orthorhombic RaGa₂B₂O₇ (100) (space group Cmcm) (from the bulk band edges) was studied in ML-r2SCAN, where its ionization potential equals 6.31 eV.
monoclinic AgCuTeO₆ (001) (space group C2/c) (from the bulk band edges) was studied in ML-HSE06, where its ionization potential equals 7.43 eV.
Within ML-HSE06, monoclinic SmRh₃O₆ (131) (space group C2/m) (from the bulk band edges) (remark: 4f levels left out) is found to have an ionization potential of 5.73 eV.
hexagonal cesium nickel bromide (10-10) (space group P6₃/mmc) (from the bulk band edges) was studied in ML-r2SCAN+U+rVV10, where its ionization potential equals 5.82 eV.